Approximate values: calculated results with some random noise added.

Turning to Ge on C's site next to P on C's site in C (Fd-3m), the approximate hybrid DFT (HSE06) transition level below conduction band (+1/0) amounts to about 1.2 eV.
Turning to a defect pair of Te on the As site and Si on the Ga site in CuAu-type In$_{0.5}$Ga$_{0.5}$As (an ordered alloy), the approximate hybrid DFT (HSE06) binding energy (positive if they attract) (Fermi level at mid-gap) amounts to about -0.28 eV.
For an interfacial Mg_Ge or Mg_Si defect in the Ge/Si(110) heterostructure (1.59×10¹⁴ per cm²), we find the approximate hybrid DFT (HSE06) energy relative to the main interface site (in place of Si, in the interior of Si) to be 1.0 eV.
Note that the approximate hybrid DFT (HSE06) metastable transition level below conduction band (0/-1) for N on O's site next to a vacancy of Al in theta-Al2O3 (C2/m) (remark: N_O–v_Al can rearrange into a lower defect) is about 3.89 eV.
Property: top of the highest hop in which the guest moves; system: Sn migration by the vacancy mechanism in ZnSe (F-43m, zinc-blende, on Zn's site, paired with a vacancy of Zn, charge 0); approximate DFT (r2SCAN) value: 0.61 eV.
